Tm2Mn2SiO9 -> ML-estimated refraction index: 2.18
The ML-estimated refractive index n of ZrH8I6N2 is 2.0 (room temperature).
By comparison, the ML-estimated refractive index of YRhO3 is 2.68.
ML-estimated index of refraction [K6Sn3Te2F26] = 1.43